Task: estimate the ML-r2SCAN result for ZrZnSr₂S₅ (Cmc2₁).
Answer: predicted gap slope with log volume 2.9 eV

Task: estimate the ML-r2SCAN result for EuY2Si3O10 (P-1).
Answer: minimum lattice thermal conductivity 1.3 W/(m K)

Q: What does ML-r²SCAN+rVV10 give for Fm3̄m Cu(110)/F4̄3m InN(110)?
A: The shortest distance across is 2.0 Å.

Task: estimate the ML-r2SCAN result for IrZn5 (P21/m).
Answer: plasmonic quality −ε1/ε2 at 633 nm 0.2

Task: estimate the ML-r2SCAN result for NbSc₄H₅ (P4/mmm).
Answer: width of hyperbolic range 0.00 eV

Task: estimate the ML-r2SCAN result for In₁₁Hf₅ (P4mm).
Answer: daylight through a 10 nm film 16 %

Task: estimate the ML-r²SCAN+rVV10 and r²SCAN result for YAsO3 (P21/c).
Answer: mean longitudinal polar phonon 60 meV

Q: What does ML-r2SCAN give for Hf2SiGeO8 (I-42m)?
A: The largest shear thickness coupling k2 is 27 %.

Task: estimate the ML-r²SCAN+rVV10 result for BiCa₂P (P6₃/mmc).
Answer: volume 29 Å³ per atom

Q: What does ML-r2SCAN give for La4YSn2Sb6Ir10 (P-4m2)?
A: The absorption of a small sphere in water (700 to 1350 nm) is 5.8 μm²/μm³.

Task: estimate the ML-r²SCAN with HSE06 band edges result for substitutional bromine on the selenium site (Br(Se)) in Ag₂La₂O₂TeSe (P4mm) (remark: further charges may be stable).
Answer: transition level below conduction band (+1/0) 0.1 eV

Task: estimate the ML-r2SCAN result for Nb5Ga4 (P63/mcm).
Answer: states at Fermi level 0.37 per eV per atom

Q: What does ML-r2SCAN give for AlCuBa₂ (Amm2)?
A: The spin polarisation of current is 1 %.

Task: estimate the ML-r2SCAN result for Pt₂CuIn₄ZnAl₄ (Pmmm).
Answer: reflectance (dip in reflectance) 58 %

Task: estimate the ML-r2SCAN result for ZrPbO₄ (I4₁/amd).
Answer: hole mass (along c) 2.9 m_e

Q: What does ML-r²SCAN+rVV10 give for Co₂Y₅Te₂ (Cmcm)?
A: The resistivity times mean free path along best axis is 31 ×10⁻¹⁶ Ω m².